ML-r2SCAN meta-GGA gives SnAlAsO6 [R-3c, #167] a conduction-band effective mass along c of 0.3 mₑ.

ML-HSE06 hybrid DFT gives Sn2Fe5Sc3Se9S6 [P-1, #2] an estimated smallest direct gap of 1.3 eV.

ML-r2SCAN meta-GGA gives Cu6Pt2Pd [R-3m, #166] a reflectance at 550 nm of 63 %.

ML-r2SCAN meta-GGA predicts that PdFeW2Sb2 [I-42d, #122] has a mean polar LO phonon energy of 33 meV.

ML-r2SCAN+rVV10 gives PbZnTe2 [R3m] (at 300 K) a percentage contribution of four-phonon processes to the scattering of heat-carrying phonons of 16.

ML-r2SCAN meta-GGA gives Y2OS2 [Amm2, #38] a constant-volume specific heat (Cv, 298 K) of 0.43 J g⁻¹ K⁻¹.

ML-r2SCAN meta-GGA predicts that HgSr2Ba [C2/m, #12] has a N(E_F) of 0.9 per eV per atom.

ML-r2SCAN meta-GGA predicts that Sr2RuOF6 [Cc] has a F_vib(200 K) of 33 meV per atom.

ML-r2SCAN shifted to the HSE06 gap predicts that TaAlZnO5 [P21, #4] has a ν_d of 40.

ML-r2SCAN meta-GGA gives MgCu2SiS4 [I-42m, #121] a F_vib(200 K) of 28 meV per atom.

ML-r2SCAN meta-GGA gives Co2La2C3 [Pm, #6] an imaginary permittivity ε″ at 633 nm of 18.

ML-r2SCAN meta-GGA gives AuCuAl4 [P4/mmm, #123] an estimated E_g^SOC of 0.0 eV.